ML estimates for materials that may not exist (not calculations).

ML-DFT-r2SCAN run on Ca4MoRh (C2/c) finished: position of the lowest plasmon resonance = 9.2 eV